Na0.5Ag0.5TaO3/CaSnO3 heterojunction (substrate: SrSn0.5Ti0.5O3(001)) by an ML model of a dielectric-dependent hybrid + spin-orbit coupling (remark: this method failed a lab check) → CBM of CaSnO3 relative to Na0.5Ag0.5TaO3 0.27 eV
β-Al1.25In0.25Ga0.5O3/β-Al0.5In0.25Ga1.25O3 heterojunction (substrate: β-Al0.75Ga1.25O3(−201)) by an ML model of a dielectric-dependent hybrid + spin-orbit coupling (remark: this method failed a lab check) → CBM of β-Al0.5In0.25Ga1.25O3 relative to β-Al1.25In0.25Ga0.5O3 -0.51 eV
Ba0.5Sr0.5HfO3/La0.5Y0.5ScO3 heterojunction (substrate: BaHf0.25Ti0.75O3(001)) by an ML model of a dielectric-dependent hybrid + spin-orbit coupling (remark: this method failed a lab check) → CBM of La0.5Y0.5ScO3 relative to Ba0.5Sr0.5HfO3 0.75 eV
LaGa0.25Sc0.75O3/AgNbO3 heterojunction (substrate: KTaO3(001)) by an ML model of a dielectric-dependent hybrid + spin-orbit coupling (remark: this method failed a lab check) → CBM of AgNbO3 relative to LaGa0.25Sc0.75O3 -3.38 eV
KTaO3/K0.5Na0.5TaO3 on SrTiO3(001) by an ML model of a dielectric-dependent hybrid + spin-orbit coupling (remark: this method failed a lab check) → CBM of K0.5Na0.5TaO3 relative to KTaO3 0.19 eV
Sr0.5Pb0.5TiO3/K0.5Ag0.5Ta0.5Nb0.5O3 heterojunction (substrate: BiSc0.25In0.75O3(001)) by an ML model of a dielectric-dependent hybrid + spin-orbit coupling (remark: this method failed a lab check) → CBM of K0.5Ag0.5Ta0.5Nb0.5O3 relative to Sr0.5Pb0.5TiO3 -0.23 eV
LaGa0.5Y0.5O3/BaTiO3 heterojunction (substrate: LaScO3(001)) by an ML model of a dielectric-dependent hybrid + spin-orbit coupling (remark: this method failed a lab check) → CBM of BaTiO3 relative to LaGa0.5Y0.5O3 -3.26 eV
KSbO3/NaSbO3 heterojunction (substrate: PbHfO3(001)) by an ML model of a dielectric-dependent hybrid + spin-orbit coupling (remark: this method failed a lab check) → CBM of NaSbO3 relative to KSbO3 0.81 eV
β-Ga2O3/β-AlIn0.25Ga0.75O3 heterojunction (substrate: β-In0.25Ga1.75O3(−201)) by an ML model of a dielectric-dependent hybrid + spin-orbit coupling (remark: this method failed a lab check) → CBM of β-AlIn0.25Ga0.75O3 relative to β-Ga2O3 0.66 eV
NaTaO3/KTaO3 heterojunction (substrate: La0.5Y0.5ScO3(001)) by an ML model of a dielectric-dependent hybrid + spin-orbit coupling (remark: this method failed a lab check) → CBM of KTaO3 relative to NaTaO3 -0.32 eV
β-(Al0.125Ga0.875)2O3/β-Al0.75In0.5Ga0.75O3 heterojunction (substrate: β-Al0.75Ga1.25O3(001)) by an ML model of a dielectric-dependent hybrid + spin-orbit coupling (remark: this method failed a lab check) → CBM of β-Al0.75In0.5Ga0.75O3 relative to β-Al0.25Ga1.75O3 -0.23 eV
β-(Al0.25Ga0.75)2O3/β-Al1.25In0.5Ga0.25O3 heterojunction (substrate: β-Al0.5In0.25Ga1.25O3(001)) by an ML model of a dielectric-dependent hybrid + spin-orbit coupling (remark: this method failed a lab check) → CBM of β-Al1.25In0.5Ga0.25O3 relative to β-Al0.5Ga1.5O3 0.11 eV
Ba0.5Sr0.5Sn0.25Ti0.75O3/Ba0.5Ca0.5Sn0.25Ge0.75O3 heterojunction (substrate: SrTiO3(001)) by an ML model of a dielectric-dependent hybrid + spin-orbit coupling (remark: this method failed a lab check) → CBM of Ba0.5Ca0.5Sn0.25Ge0.75O3 relative to Ba0.5Sr0.5Sn0.25Ti0.75O3 -1.08 eV
LaAl0.75Sc0.25O3/La0.5Bi0.5Al0.5Ga0.5O3 heterojunction (substrate: LaAlO3(001)) by an ML model of a dielectric-dependent hybrid + spin-orbit coupling (remark: this method failed a lab check) → CBM of La0.5Bi0.5Al0.5Ga0.5O3 relative to LaAl0.75Sc0.25O3 -1.22 eV
NaTa0.75Sb0.25O3/PbZrO3 heterojunction (substrate: KNbO3(001)) by an ML model of a dielectric-dependent hybrid + spin-orbit coupling (remark: this method failed a lab check) → CBM of PbZrO3 relative to NaTa0.75Sb0.25O3 -0.03 eV
Ba0.5Ca0.5Zr0.5Hf0.5O3/Ba0.5Pb0.5TiO3 on KTa0.5Nb0.5O3(001) by an ML model of a dielectric-dependent hybrid + spin-orbit coupling (remark: this method failed a lab check) → CBM of Ba0.5Pb0.5TiO3 relative to Ba0.5Ca0.5Zr0.5Hf0.5O3 -1.90 eV
NaTa0.5Sb0.5O3/CaHfO3 heterojunction (substrate: SrTiO3(001)) by an ML model of a dielectric-dependent hybrid + spin-orbit coupling (remark: this method failed a lab check) → CBM of CaHfO3 relative to NaTa0.5Sb0.5O3 1.69 eV
β-(Al0.75In0.25)2O3/β-Al0.5In0.5GaO3 heterojunction (substrate: β-In0.5Ga1.5O3(001)) by an ML model of a dielectric-dependent hybrid + spin-orbit coupling (remark: this method failed a lab check) → CBM of β-Al0.5In0.5GaO3 relative to β-Al1.5In0.5O3 -0.75 eV
β-Ga2O3/β-Al0.5In0.5GaO3 heterojunction (substrate: β-Al1.25In0.25Ga0.5O3(001)) by an ML model of a dielectric-dependent hybrid + spin-orbit coupling (remark: this method failed a lab check) → CBM of β-Al0.5In0.5GaO3 relative to β-Ga2O3 -0.08 eV
AgNbO3/PbHf0.5Ti0.5O3 heterojunction (substrate: KTa0.5Sb0.5O3(001)) by an ML model of a dielectric-dependent hybrid + spin-orbit coupling (remark: this method failed a lab check) → CBM of PbHf0.5Ti0.5O3 relative to AgNbO3 1.11 eV
Ca0.5Pb0.5Zr0.25Hf0.75O3/LaAl0.5Sc0.5O3 heterojunction (substrate: PbTiO3(001)) by an ML model of a dielectric-dependent hybrid + spin-orbit coupling (remark: this method failed a lab check) → CBM of LaAl0.5Sc0.5O3 relative to Ca0.5Pb0.5Zr0.25Hf0.75O3 0.82 eV
β-(Al0.25Ga0.75)2O3/β-(In0.25Ga0.75)2O3 heterojunction (substrate: β-Al1.25In0.5Ga0.25O3(−201)) by an ML model of a dielectric-dependent hybrid + spin-orbit coupling (remark: this method failed a lab check) → CBM of β-In0.5Ga1.5O3 relative to β-Al0.5Ga1.5O3 -0.45 eV
Ba0.5Sr0.5HfO3/BaSnO3 heterojunction (substrate: Ba0.5Pb0.5SnO3(001)) by an ML model of a dielectric-dependent hybrid + spin-orbit coupling (remark: this method failed a lab check) → CBM of BaSnO3 relative to Ba0.5Sr0.5HfO3 -2.99 eV
β-(Al0.75Ga0.25)2O3/β-(Al0.625Ga0.375)2O3 heterojunction (substrate: β-Al0.75Sc1.25O3(010)) by an ML model of a dielectric-dependent hybrid + spin-orbit coupling (remark: this method failed a lab check) → CBM of β-Al1.25Ga0.75O3 relative to β-Al1.5Ga0.5O3 -0.19 eV
SrHf0.5Ti0.5O3/Ba0.5Sr0.5Zr0.5Ge0.5O3 heterojunction (substrate: KTa0.75Nb0.25O3(001)) by an ML model of a dielectric-dependent hybrid + spin-orbit coupling (remark: this method failed a lab check) → CBM of Ba0.5Sr0.5Zr0.5Ge0.5O3 relative to SrHf0.5Ti0.5O3 1.57 eV
β-Al0.5In0.25Ga1.25O3/β-AlIn0.25Ga0.75O3 on β-Al0.75Ga1.25O3(−201) by an ML model of a dielectric-dependent hybrid + spin-orbit coupling (remark: this method failed a lab check) → CBM of β-AlIn0.25Ga0.75O3 relative to β-Al0.5In0.25Ga1.25O3 0.37 eV
K0.5Ag0.5NbO3/Ba0.5Sr0.5GeO3 on SrTi0.25Ge0.75O3(001) by an ML model of a dielectric-dependent hybrid + spin-orbit coupling (remark: this method failed a lab check) → CBM of Ba0.5Sr0.5GeO3 relative to K0.5Ag0.5NbO3 -1.14 eV
β-(Al0.625Ga0.375)2O3/β-(Al0.75Ga0.25)2O3 heterojunction (substrate: β-In2O3(001)) by an ML model of a dielectric-dependent hybrid + spin-orbit coupling (remark: this method failed a lab check) → CBM of β-Al1.5Ga0.5O3 relative to β-Al1.25Ga0.75O3 0.15 eV
LaAl0.25Y0.75O3/Ba0.5Pb0.5ZrO3 on BiLuO3(001) by an ML model of a dielectric-dependent hybrid + spin-orbit coupling (remark: this method failed a lab check) → CBM of Ba0.5Pb0.5ZrO3 relative to LaAl0.25Y0.75O3 -2.00 eV
β-Al0.75In0.5Ga0.75O3/β-(Al0.75Ga0.25)2O3 heterojunction (substrate: β-Al0.5In0.25Ga1.25O3(010)) by an ML model of a dielectric-dependent hybrid + spin-orbit coupling (remark: this method failed a lab check) → CBM of β-Al1.5Ga0.5O3 relative to β-Al0.75In0.5Ga0.75O3 1.46 eV
β-Al1.5In0.25Ga0.25O3/β-AlIn0.25Ga0.75O3 heterojunction (substrate: β-Al1.5In0.5O3(001)) by an ML model of a dielectric-dependent hybrid + spin-orbit coupling (remark: this method failed a lab check) → CBM of β-AlIn0.25Ga0.75O3 relative to β-Al1.5In0.25Ga0.25O3 -0.33 eV
β-Al0.5In0.25Ga1.25O3/β-(Al0.75Ga0.25)2O3 heterojunction (substrate: β-Al0.25In0.25Ga1.5O3(010)) by an ML model of a dielectric-dependent hybrid + spin-orbit coupling (remark: this method failed a lab check) → CBM of β-Al1.5Ga0.5O3 relative to β-Al0.5In0.25Ga1.25O3 1.18 eV